Estimates for ideal, clean interfaces

{"compound": "orthorhombic AuSn₄(110) grown on monoclinic LuNbO₄(110)", "method": "ML-estimated r2SCAN+rVV10", "remark": "this method failed a lab check: work of separation", "W_sep [J m-2]": 0.7}
{"compound": "tetragonal SrMoO₄(001) grown on cubic SrTiO₃(100)", "method": "ML-estimated r2SCAN+rVV10", "W_sep [J m-2]": 1.25}
{"compound": "orthorhombic Ag₃Sn(100) grown on rhombohedral PdCoO₂(01-12)", "method": "ML-estimated r2SCAN+rVV10", "W_sep [J m-2]": 1.51}
{"compound": "cubic LaSn₃(111) grown on CaF2-type NiSi₂(111)", "method": "ML-estimated r2SCAN+rVV10", "W_sep [J m-2]": 1.73}
{"compound": "hexagonal Hf(0001) grown on SiO₂(100) (P4₁2₁2)", "method": "ML-estimated r2SCAN+rVV10", "remark": "this method failed a lab check: work of separation", "W_sep [J m-2]": 3.18}
{"compound": "CsCl-type HoRh(110) grown on orthorhombic LaLuO₃(100)", "method": "ML-estimated r2SCAN+rVV10", "remark": "this method failed a lab check: work of separation", "W_sep [J m-2]": 1.89}
{"compound": "P6/mmm BaAg5(10-10) on P-6m2 WC(10-10)", "method": "ML-estimated r2SCAN+rVV10", "W_sep [J m-2]": 2.25}
{"compound": "hexagonal AlB₂(0001) grown on cubic GaAs(111)B", "method": "ML-estimated r2SCAN+rVV10", "remark": "this method failed a lab check: work of separation", "W_sep [J m-2]": 1.43}
{"compound": "cubic PtSn₂(110) grown on cubic RhSi(110)", "method": "ML-estimated r2SCAN+rVV10", "W_sep [J m-2]": 2.13}
{"compound": "P63/mmc V2AlC(0001) on P4/mmm FeNi(101)", "method": "ML-estimated r2SCAN+rVV10", "W_sep [J m-2]": 5.14}
{"compound": "face-centered cubic Pd(110) grown on rhombohedral TlSbTe₂(10-14)", "method": "ML-estimated r2SCAN+rVV10", "remark": "this method failed a lab check: work of separation", "W_sep [J m-2]": 2.63}
{"compound": "orthorhombic ZrGe₂(010) grown on A15 Nb₃Te(111)", "method": "ML-estimated r2SCAN+rVV10", "W_sep [J m-2]": 3.67}